Q: What does ML-r2SCAN with HSE06 band edges give for the point defect K_Ta in K₄TaRu₃O₁₂ (#146) (remark: further charges may be stable)?
A: The transition level above valence band (+1/0) is 0.7 eV.

Q: What does ML-r2SCAN+rVV10 give for glassy Al–Ti–O (23.5 at.% Al, 13.8 at.% Ti and 62.8 at.% O) (remark: a learned potential made the glass)?
A: The Young's modulus is 148 GPa.

Q: What does ML-r2SCAN+U give for Ba3Sr4O7 (Immm)?
A: The bulk modulus is 84 GPa.

Q: What does ML-r2SCAN+rVV10 with HSE06 band edges give for Fm-3m Ir2P(111) on Fd-3m Gd2Sn2O7(110) (remark: this method failed a lab check; 4f levels left out)?
A: The electron barrier is 1.7 eV.

Task: estimate the ML-DFT (r2SCAN) result for Sn3YSe4 (Pmn21).
Answer: plasma frequency 2.5 eV

Q: What does ML-DFT (r2SCAN) give for the (010) surface of Ag2HgSnSe4 (Pc)?
A: The ionization potential is 5.7 eV.

Task: estimate the ML-DFT (r2SCAN) result for Nb₆Te₃AsPSe₃ (#1).
Answer: formation energy -0.8 eV/atom

Q: What does ML-DD-RSH-CAM with spin-orbit coupling give for YSc₂P₃Se₉ (#3)?
A: The estimated band gap is 2.1 eV.

Task: estimate the ML-r2SCAN+rVV10 with HSE06 band edges result for a film of R-3 YI₃(0001) on P2₁/m ZrSe₃(001).
Answer: valence offset (film less substrate) -1.0 eV

Q: What does ML-r2SCAN, quasi-harmonic to first order give for PbSn (#216)?
A: The mean linear thermal expansion at 300 K by r2SCAN is 7 10⁻⁶/K.

Q: What does ML-RPBE give for the Sc₂FeRh₅Cr₂(100) surface (#127)?
A: The adsorption energy of S by RPBE is -2.7 eV.

Task: estimate the ML-DFT (r2SCAN) result for CsCdInCl₆ (#149).
Answer: electronic permittivity by r2SCAN 2.7

Q: What does ML-DFT (r2SCAN) give for Ca₂Mg₂CeGe₃O₁₂ (#122)?
A: The estimated band gap is 2.2 eV.

Q: What does ML-r2SCAN+U give for KNa₇Zn₈Ru₈F₄₈ (#5)?
A: The hole mass is 32 m_e.

Task: estimate the ML-r2SCAN+rVV10 with HSE06 band edges result for a film of R3m InSe(0001) on I-42d SiO₂(110).
Answer: valence offset (film less substrate) 3.6 eV

Task: estimate the ML-DFT (r2SCAN) result for Ca and Tc on each other's sites in CaTc4(AsO4)6 (R-3) (charge: 0).
Answer: energy to exchange two nearby atoms 3.6 eV

Q: What does ML-DFT (r2SCAN) give for the β-Ga₂O₃(100)/ZrSi interface?
A: The interface energy is -1.9 J/m².

Task: estimate the ML-DFT (r2SCAN) result for amorphous Si43La29Al28 oxide (remark: a learned potential made the glass).
Answer: estimated gap with tail states 4.4 eV

Task: estimate the ML-r2SCAN+rVV10 result for Zr₃NbO (#221) (remark: without LO-TO splitting).
Answer: highest zone-center phonon 398 cm-1

Task: estimate the ML-r2SCAN on a learned potential's paths result for migration of the Sn vacancy in Ti₄Sn₃Si (#11) (path: the easiest).
Answer: migration barrier 0.6 eV

Task: estimate the ML-r2SCAN with HSE06's shift result for melt-quenched amorphous MgAlSb (atomic ratio Mg:Al:Sb = 51:28:21) (remark: a learned potential made the glass; this method failed a lab check).
Answer: estimated Tauc gap 1.9 eV

Task: estimate the ML-r2SCAN+rVV10 with HSE06 band edges result for monolayer SnSe2 on Bi(01-12) (remark: this method failed a lab check).
Answer: electron barrier 0.1 eV

Q: What does ML-r2SCAN+rVV10 give for NaTlF₄ (#143)?
A: The estimated band gap is 3.0 eV.

Task: estimate the ML-DFT (r2SCAN) result for Ca₄Zn₁₂P₃NF₂₀ (#12).
Answer: electron effective mass 0.4 m_e

Q: What does ML-r2SCAN and r2SCAN+rVV10 give for Na₃LiAl₄Te₈ (#81)?
A: The static dielectric constant is 8.

Q: What does ML-RPBE give for the Ge₃Hf₂Ti₅(100) surface (#72)?
A: The adsorption energy of HCOO by RPBE is -3.5 eV.

Q: What does ML-DFT (r2SCAN) give for Se-doped Cu at 850 K?
A: The free energy of segregation to grain boundaries is -0.8 eV.

Task: estimate the ML-DFT (r2SCAN) result for the 3C-SiC(110)/HfMo₂ interface.
Answer: interface energy 1.8 J/m²

Q: What does ML-DFT (r2SCAN) give for Sr₅Ca₂ (#15)?
A: The plasma frequency is 1.9 eV.

Q: What does ML-hybrid DFT (HSE06) give for Mg₅SrO₆ (#12)?
A: The electronic permittivity is 3.1.

Task: estimate the ML-DFT (r2SCAN) result for the TiW₂O₈(110) surface (#15).
Answer: ionization potential 9.3 eV

Task: estimate the ML-RPBE result for the (100) surface of HfNbMnCo (Pmma).
Answer: adsorption energy of H by RPBE -0.8 eV